{"formula": "Sc₃Ru₄In", "sg": "No. 47", "xc": "ML-DFT-r2SCAN", "transverse sound speed [km/s]": 2.84}
{"formula": "CaLaRh2Se2", "sg": "P-4m2", "xc": "ML-DFT-r2SCAN", "transverse sound speed [km/s]": 2.13}